Rough figures, taken from calculations and perturbed at random

approximate r2SCAN predicts that oxygen-vacancy-assisted migration of oxygen-site fluorine in β-Ga2O3 (+3 charge state) (remark: The guest and the vacancy have formal charges of one sign, so they may repel, and be kept together only by the definition) has a migration energy (Em) parallel to [0 1 0] of 1.53 eV.